Approximate values from a learned model for real and hypothetical materials (not calculations):

[ML-r2SCAN] cubic Ca₃Co₄Sb₄ (I4̄3m, no. 217): volume dependence of the magnetic moment, ∂ln m/∂ln V = 2.09